Machine-learning estimates for possibly hypothetical materials (not simulated directly):

Q: What does ML-r²SCAN give for TaNi5As in No. 123?
A: The imaginary dielectric function ε_2 (interband only) at 1.5 eV is 39.